Machine-learning estimates, not calculations

P4/nmm ZrSiSe(001) with an I4/mcm Co2B(211) overlayer was studied in ML-estimated r²SCAN+rVV10, where its work of separation (WoS) equals 1.22 J m-2. Within ML-estimated r²SCAN+rVV10, R-3m RbTmS2(10-14) with a Fm-3m Al(111) overlayer (remark: this method failed a lab check: work of separation) is found to have a work of separation (WoS) of 0.79 J m-2. Within ML-estimated r²SCAN+rVV10, I4_1/amd HfSiO4(101) with a P4/nmm NdSF(001) overlayer is found to have a work of separation (WoS) of 0.95 J m-2. F-43m ZnTe(111)A with a R-3m Bi2Te3(0001) overlayer was studied in ML-estimated r²SCAN+rVV10, where its work of separation (WoS) equals 0.33 J m-2. Fm-3m SnF3(111) with a Pnma BaCO3(001) overlayer was studied in ML-estimated r²SCAN+rVV10, where its work of separation (WoS) equals 0.82 J m-2. Cmcm ScGe(010) with a Pnma HfSi(001) overlayer was studied in ML-estimated r²SCAN+rVV10, where its work of separation (WoS) equals 2.18 J m-2. Within ML-estimated r²SCAN+rVV10, Fm-3m ScSb(100) on Fd-3m HfMo2(110) is found to have a work of separation (WoS) of 2.51 J m-2. P-3m1 Ag2BaS2(0001) with a P-6m2 TaN(10-10) overlayer was studied in ML-estimated r²SCAN+rVV10 (remark: this method failed a lab check: work of separation), where its work of separation (WoS) equals 0.71 J m-2. P-421c Pd4S(001) on Fd-3m YIr2(110) was studied in ML-estimated r²SCAN+rVV10, where its work of separation (WoS) equals 4.09 J m-2. Fd-3m NdMg2(111) with a Fm-3m Ca(111) overlayer was studied in ML-estimated r²SCAN+rVV10, where its work of separation (WoS) equals 1.32 J m-2. P4_2/nmc HfO2(100) with a R-3m NiBr2(0001) overlayer was studied in ML-estimated r²SCAN+rVV10, where its work of separation (WoS) equals 0.39 J m-2. P4/nmm PaAs2(001) with a P-6m2 MoC(10-10) overlayer was studied in ML-estimated r²SCAN+rVV10, where its work of separation (WoS) equals 2.7 J m-2. I-42d CdGeAs2(100) on C2/c Ba2ZnO3(001) was studied in ML-estimated r²SCAN+rVV10, where its work of separation (WoS) equals 1.11 J m-2. Within ML-estimated r²SCAN+rVV10, Imm2 Cu2GeTe3(101) with a Pnma Pt3Ge2(001) overlayer is found to have a work of separation (WoS) of 1.1 J m-2. Within ML-estimated r²SCAN+rVV10, P63/mmc WB2(0001) on P42/n Nb3Si(110) is found to have a work of separation (WoS) of 6.33 J m-2. Within ML-estimated r²SCAN+rVV10, Fd-3m ZnGa2O4(100) with a Fm-3m YSe(100) overlayer (remark: this method failed a lab check: work of separation) is found to have a work of separation (WoS) of 2.81 J m-2.